At the ML-r²SCAN level, Ac5P4Te (I4/m) shows an absorption cross section per unit volume of a small sphere in water from 700 to 1350 nm of 5.31 μm²/μm³.

At the ML-r²SCAN level, Al<sub>24</sub>TaW<sub>2</sub> (Cc) shows an absorption cross section per unit volume of a small sphere in water from 700 to 1350 nm of 2.46 μm²/μm³.